A fitted model's guesses for possibly hypothetical materials:

Compound & Symmetry & Case & Functional & Remark & Trap level E$_{t}$ − E$_{v}$ (+/0) [eV] \\
\hline
Li3SbO4 & P2/c & Te on Sb's site & ML-r2SCAN with HSE06 band edges & further charges may be stable & 3.89 \\
monoclinic LaMgO$_{6}$SrTa & Pc & Zn$_\text{Mg}$ & ML-DD-RSH-CAM & further charges may be stable & 1.65 \\
orthorhombic CaGa$_{4}$O$_{7}$ & Pmn2$_{1}$ & O$_\text{i}$ & ML-DD-RSH-CAM & further charges may be stable & 2.93 \\
orthorhombic Ba$_{3}$MgO$_{4}$ & Cmmm & In$_\text{Mg}$ & ML-HSE06 & further charges may be stable & 2.93 \\
orthorhombic Cd$_{2}$Se$_{3}$Zn & Imm2 & In$_\text{Cd}$ & ML-DD-RSH-CAM & further charges may be stable & 2.26 \\
hexagonal CuSe$_{7}$SnY$_{3}$ & P6$_{3}$ & Se$_\text{Cu}$ & ML-HSE06 & further charges may be stable & 1.04 \\
tetragonal Li$_{8}$N$_{2}$Se & I4$_{1}$md & Cl$_\text{Se}$ & ML-HSE06 & further charges may be stable & 2.36 \\
monoclinic AgCaSbTe$_{3}$ & P2$_{1}$/m & Sb$_\text{Ca}$ & ML-r2SCAN+rVV10 with HSE06 band edges & further charges may be stable & 0.69 \\
MgHfS3 & Pnma & Hf on Mg's site & ML-r2SCAN with HSE06 band edges & further charges may be stable & 2.33 \\
rhombohedral ordered LiTa$_{0.5}$Nb$_{0.5}$O$_{3}$ & R3 & H$_\text{i}$ & ML-r2SCAN with HSE06 band edges & further charges may be stable & 4.34 \\
orthorhombic Gd$_{2}$IrO$_{6}$ & P2$_{1}$2$_{1}$2$_{1}$ & O$_\text{i}$ & ML-r2SCAN+rVV10 with HSE06 band edges & further charges may be stable & 1.01 \\
tetragonal Ga$_{2}$GeSe & P$\bar{4}$m2 & Se$_\text{Ga}$ & ML-r2SCAN with HSE06 band edges & further charges may be stable & 0.13 \\
tetragonal CaO$_{4}$Zn$_{2}$ & I4$_{1}$/a & O$_\text{i}$ & ML-r2SCAN with HSE06 band edges & further charges may be stable & 0.73 \\
Ca2CdS3 & Cm & Er on Cd's site & ML-r2SCAN+rVV10 with HSE06 band edges & further charges may be stable; 4f levels left out & 3.06 \\
rhombohedral Bi$_{2}$S$_{2}$Te & R3m & P$_\text{S}$ & ML-r2SCAN+rVV10 with HSE06 band edges & further charges may be stable & 0.27 \\
Cu2HgGeSeS3 & Cm & interstitial H & ML-HSE06 & further charges may be stable & 0.93 \\
monoclinic AsInO$_{6}$Sr$_{2}$ & P2$_{1}$/c & Li$_\text{i}$ & ML-r2SCAN with HSE06 band edges & further charges may be stable & 3.07 \\
KNaCu6S4 & P-3m1 & S on K's site & ML-HSE06 & further charges may be stable & 0.20 \\
orthorhombic AlKSe$_{4}$Si & I222 & Sn$_\text{K}$ & ML-HSE06 & further charges may be stable & 1.57 \\
rhombohedral AgAlO$_{2}$ & R$\bar{3}$m & Si$_\text{Al}$ & ML-r2SCAN with HSE06 band edges & further charges may be stable & 2.70 \\
MgF2 & Pbcn & interstitial Li & ML-HSE06 & further charges may be stable & 8.65 \\
trigonal AsFrK$_{2}$ & P$\bar{3}$m1 & As$_\text{Fr}$ & ML-DD-RSH-CAM & further charges may be stable & 0.65 \\
monoclinic AgLaS$_{3}$Sr & P2$_{1}$/m & F$_\text{S}$ & ML-r2SCAN with HSE06 band edges & further charges may be stable & 1.93 \\
orthorhombic AlAsO$_{4}$ & C222$_{1}$ & S$_\text{O}$ & ML-HSE06 & further charges may be stable & 1.43 \\
MgTiO3 & R-3 & Al on Mg's site & ML-HSE06 & further charges may be stable & 4.38 \\
orthorhombic AlO$_{4}$V & Cmcm & Va$_\text{O}$ & ML-HSE06 & further charges may be stable & 3.58 \\
trigonal Ca$_{2}$O$_{3}$Sr & P$\bar{3}$m1 & Ni$_\text{Ca}$ & ML-HSE06 & further charges may be stable & 0.64 \\
tetragonal AgGeInTe$_{4}$ & I$\bar{4}$ & Sr$_\text{Ag}$ & ML-DD-RSH-CAM & further charges may be stable & 1.34 \\
GeZnSeS & P3m1 & Se vacancy & ML-DD-RSH-CAM & further charges may be stable & 0.62 \\
monoclinic Ga$_{2}$MoO$_{6}$V & C2/c & Va$_\text{V}$ & ML-HSE06 & further charges may be stable & 0.79 \\
tetragonal Ag$_{2}$CdO$_{4}$ & I4$_{1}$/a & Cu$_\text{i}$ & ML-HSE06 & further charges may be stable & 2.01 \\
monoclinic Nb$_{2}$O$_{5}$ & C2/m & vanadium-for-niobium substitution & ML-r2SCAN with HSE06 band edges & further charges may be stable & 1.09 \\